Rough figures, taken from calculations and perturbed at random

* corundum (Al2O3), La at an Al site paired with a Zr_Al substitution: approximate HSE06 (remark: some electrons of La_Al–Zr_Al(-2) may be the host's own) transition level above valence band (-1/-2) 8.35 eV
* silicon, one In atom in place of a host Si atom immediately neighbouring the V_Si defect: approximate HSE06 location of ε(+1/0) above the valence band edge -0.27 eV
* diamond (C), first-neighbour pair formed by the Si_C substitutional defect and the Si_C substitutional defect: approximate HSE06 transition level above valence band (0/-2) 5.19 eV
* β-Si3N4, substitutional P on the Si site next to an interstitial H atom: approximate HSE06 thermodynamic charge transition level (+2/0) from the valence band 2.7 eV
* bixbyite In2O3 [Ia-3], nearest-neighbour pair of Mo substituting for In and an extra O atom between lattice sites: approximate HSE06 position of the +1/0 level above the VBM 2.12 eV
* HfZrO4 [Pc], Mg_Hf-Ti_Hf complex, an ordered alloy: approximate HSE06 thermodynamic charge transition level (0/-2) from the valence band 1.01 eV
* hafnon (HfSiO4), Si substituting for Hf beside B on the Si site: approximate HSE06 -1/-2 thermodynamic level (from VBM) 5.78 eV
* monoclinic HfO2, nearest-neighbour pair of Sc occupying one Hf site and the Sc_Hf substitutional defect: approximate HSE06 (remark: the host may rearrange around Sc_Hf–Sc_Hf(+1)) +1/0 charge-state transition energy above the VBM 0.67 eV
* bixbyite Y2O3, first-neighbour pair formed by substitutional F on the O site and the Si-on-Y substitution: approximate HSE06 0/-1 level, VBM-referenced 4.61 eV
* wurtzite BeO, Li on Be's site next to interstitial H: approximate HSE06 +1/0 level relative to the VBM -0.28 eV
* quartz-type GeO2, nearest-neighbour pair of a vacant O site and the Hf-on-Ge substitution: approximate HSE06 +2/0 level, VBM-referenced 3.53 eV
* zinc-blende GaP, single O atom replacing P adjacent to an empty Ga lattice site: approximate HSE06 -1/-2 charge-state transition energy above the VBM 1.28 eV
* wurtzite AlN [P63mc], Zr at a site normally held by Al with substitutional Zr on the Al site as its nearest neighbour: approximate HSE06 -1/-2 charge-state transition energy above the VBM 5.58 eV
* wurtzite GaN [P63mc], Sn on Ga's site next to interstitial H: approximate HSE06 transition level above valence band (+2/0) 2.03 eV
* wurtzite ZnO, substitutional Li on the Zn sublattice: approximate HSE06 (remark: a level of Li_Zn(0) may be missing; Li_Zn probably holds its hole too weakly here) transition level above valence band (0/-1) -0.33 eV
* bulk 2H-WSe2, nearest-neighbour configuration of the O_Se substitutional defect and a single Nb atom replacing W: approximate HSE06 transition level above valence band (0/-1) 0.01 eV